a-Si15Te36Se7S42 by ML-r2SCAN+D3 (remark: a learned potential made the glass) -> energy of formation (E_form) -0.25 eV atom⁻¹
K4TeO4(010) surface (space group P-1), from the bulk band edges by ML-r2SCAN -> E_vac − E_VBM 3.34 eV
Ti3Ag on top of a-SiO2 by ML-r2SCAN (remark: a learned potential made the glass) -> ideal work of separation with unrelaxed surfaces 1.57 J/m²
Zn3GeSe5 (space group P21/m) by ML-r2SCAN+rVV10 -> ΔEf -0.59 eV atom⁻¹
Ir(111) on Ni2B(112) (CuAl2 structure) by ML-r2SCAN+rVV10 (remark: this method failed a lab check) -> reversible work per unit area to separate the interface into two free surfaces 4.57 J/m²
Co2Pd5GaS2 (space group I4/mmm) by ML-r2SCAN+D3 -> estimated bandgap energy 0.00 eV
La12Bi3AsO28(021) surface (space group C2/m), from the bulk band edges by ML-HSE06 -> E_vac − E_VBM 6.16 eV
ScHf5Zr2(311) surface (space group Fmm2) by ML-r2SCAN -> electron work function 3.66 eV
amorphous Hf48Ta42Al10 oxide by ML-r2SCAN+rVV10 (remark: a learned potential made the glass) -> Young's modulus E 122 GPa
a-Zr6Te43Se51 by ML-r2SCAN (remark: a learned potential made the glass) -> zero-frequency dielectric constant 23.5
a-Si0.72Hf0.28O0.615N0.923 by ML-r2SCAN+rVV10 (remark: a learned potential made the glass) -> formation energy relative to the pure elements -1.95 eV atom⁻¹
Sn6Tl2O (space group P-3m1) by ML-r2SCAN -> unscreened plasma frequency 4.16 eV
CsInGe2As2 (space group C222_1), temperature: 300 by ML-r2SCAN+rVV10 -> lattice contribution to the thermal conductivity at 300 K (directional average, single isotope per element, r2SCAN + BTE) 1.70 W/m-K
Ni8In2Bi (space group P4/mmm) by ML-r2SCAN -> ΔEf 0.03 eV atom⁻¹
PdCoO2(01-12)/AlInP2(001) [zincblende (100)] by ML-r2SCAN+rVV10 with HSE06 band edges (remark: this method failed a lab check) -> electron injection barrier 1.46 eV
tungsten containing dissolved cadmium at 600 kelvin by ML-r2SCAN -> free energy of grain boundary segregation -1.45 eV
HoScH4 (space group P4/mmm) by ML-r2SCAN (remark: 4f levels left out) -> estimated bandgap energy 0.00 eV
anti-rutile-structured Ti2N(110) covered by Cd(0001) by ML-r2SCAN+rVV10 (remark: this method failed a lab check) -> reversible work per unit area to separate the interface into two free surfaces 2.43 J/m²
copper containing dissolved tellurium at 700 kelvin by ML-r2SCAN -> free energy of grain boundary segregation -0.93 eV
Th2CBi2 (space group R-3m) by ML-r2SCAN -> direction-averaged coefficient of linear thermal expansion (CLTE) at 300 K 10.8 10⁻⁶/K
CsAgBiBr6 (space group C2) by ML-HSE06 -> estimated bandgap energy 1.27 eV
TiAl3(112)/SiC(111)B [F-43m], fit 2 by ML-r2SCAN+rVV10 with HSE06 band edges (remark: this method failed a lab check) -> electron injection barrier 0.46 eV
V3Sn(110)/cubic PbTiO3(110) interface, fit 4 by ML-r2SCAN+rVV10 (remark: this method failed a lab check) -> work per unit area to separate the interface into two free surfaces 3.52 J/m²
Sr3Sb2O8 (space group R-3m) by ML-r2SCAN -> r2SCAN-calculated ε_inf 3.29
FeGaO3 (space group R3), neutral O vacancy, O-rich by ML-r2SCAN -> E_form 4.33 eV
AlYO3(10-17) surface (space group R-3c), from the bulk band edges by ML-r2SCAN -> E_vac − E_VBM 6.97 eV
amorphous 89.5SiO2·8.3B2O3·2.2Li2O by ML-r2SCAN with HSE06's shift (remark: a learned potential made the glass; this method failed a lab check) -> estimated optical band gap Eg from the Tauc plot 8.02 eV
P212121 BaSiO3(001) on Fd-3m Ge(100), fit 3 by ML-r2SCAN+rVV10 with HSE06 band edges -> Ev(BaSiO3) - Ev(Ge) -4.22 eV
amorphous 69.6HfO2·19.3P2O5·5Na2O·6.2BaO by ML-r2SCAN (remark: a learned potential made the glass) -> zero-frequency dielectric constant 11.1
Pnnm RuSb2(010) on Pm-3m Ca3BiN(110) by ML-r2SCAN+rVV10 with HSE06 band edges -> Ev(RuSb2) - Ev(Ca3BiN) -0.83 eV
Ca2N2I (space group I4_1/a) by ML-r2SCAN -> effective mass of electrons 1.75 m_0
LaAl0.25Lu0.75O3/KTaO3 on LaScO3(001) by an ML model of a dielectric-dependent hybrid + spin-orbit coupling (remark: this method failed a lab check) -> Ec(KTaO3) - Ec(LaAl0.25Lu0.75O3) -3.09 eV